At the ML-r2SCAN+rVV10 level, C17H13ClCuN4O4 (R3c) shows a hole mass of 14.4 m_e.
At the ML-r2SCAN level, SrAg2SiF8 (P2/m, no. 10) shows a hole mass of 9.3 m_e.
At the ML-r2SCAN+rVV10 level, SrIn2BBr3Cl4 (P21, no. 4) shows a hole mass of 2.20 m_e.
At the ML-r2SCAN+rVV10 level, Ag3NbSe2Te2 (Cmm2) shows a hole mass of 0.56 m_e.
According to ML-r2SCAN+U, NiGeTeO6 (P42nm, no. 102) has a hole mass of 5.4 m_e.
At the ML-r2SCAN level, MgZnPtO4 (Imma, no. 74) shows a hole mass of 1.83 m_e.
At the ML-r2SCAN+U+rVV10 level, NaCeIn2Br6 (R3, no. 146) shows a hole mass of 15.8 m_e.
At the ML-r2SCAN level, Sc2SiO4(CO3) (P-1, no. 2) shows a hole mass of 5.5 m_e.